Sr3RhP5 [C2/m] was studied in ML-r²SCAN, where its estimated band gap equals 0.0 eV. The (011) surface of MgSN2 [Pnnm] was studied in ML-r²SCAN, where its surface energy equals 0.5 J/m². the Sb (0001)–Sn-terminated CaSnO$_{3}$ (010) interface was studied in ML-r²SCAN+rVV10 (remark: this method failed a lab check), where its work of separation equals 0.6 J/m². the (010) Sr$_{8}$Ca$_{2}$Cd$_{15}$AgAu$_{9}$ surface [Pmm2] was studied in ML-r²SCAN, where its work function equals 3.2 eV. the In$_{0.625}$Al$_{0.375}$As$_{0.875}$Sb$_{0.125}$–Ge heterointerface, strained to InP (001) was studied in ML-HSE06 + SOC (remark: this method failed a lab check), where its hole barrier from the first layer into the second equals -0.6 eV. Within ML-r²SCAN+rVV10 with HSE06 band edges, a film of cubic BaF$_{2}$ (110) on cubic Si (111) is found to have a valence offset (film less substrate) of -5.2 eV. Within ML-r²SCAN, Ba2Au3AlGe4 [P-4m2] is found to have an estimated band gap of 0.0 eV. LiP3Pd6Pt [P4/mmm] was studied in ML-r²SCAN, where its resistivity at 300 K equals 40 μΩ cm. Within ML-r²SCAN, C$_{2}$H$_{7}$N$_{3}$S [P2$_{1}$/c] is found to have a mean electron mass of 4 electron masses. Within ML-r²SCAN, Hf$_{5}$Si$_{3}$/BP (001) is found to have an interface energy of 1.1 J/m². Within ML-r²SCAN, La4Cu3PtC4N12 [Cm] is found to have a bulk modulus of 101 GPa. Within an ML model of a learned potential, glassy Se$_{0.72}$Ge$_{0.24}$Si$_{0.04}$ is found to have a density of 3.8 g/cm³.